Rough figures, taken from calculations and perturbed at random.

The approximate r2SCAN value of the interfacial segregation energy relative to bulk GaAs for the In0.5Ga0.5P/GaAs(001) heterojunction with an interfacial F interstitial (1.56×10¹⁴/cm²) is -0.26 eV.
For P21/m ZrS3(001) on P-3m1 La2O2S(0001), the conduction band discontinuity ΔEc (positive if higher in ZrS3) at the approximate r²SCAN+rVV10 with HSE06 band edges level of theory is -3.13 eV.
The predicted binding energy (positive if bound) for (N_O–N_O)^{-2} from N_O^{-1} + N_O^{-1} for the (N_O–N_O) defect complex in hexagonal germanium dioxide, using approximate r2SCAN, is -0.27 eV.
Going by approximate HSE06, the binding energy (positive if bound) for neutral defects for the (Sn_Hf–Ba_Hf) defect complex in monoclinic hafnium oxide (P21/c, no. 14) (remark: the host may rearrange around Ba_Hf–Sn_Hf(0); the host may rearrange around Ba_Hf(0)) should be about 0.2 eV.
If you need the metastable (+5/+4) charge transition level above the VBM for C_O in bixbyite indium oxide (remark: the host may rearrange around C_O(+4)), approximate HSE06 gives about 1.11 eV.
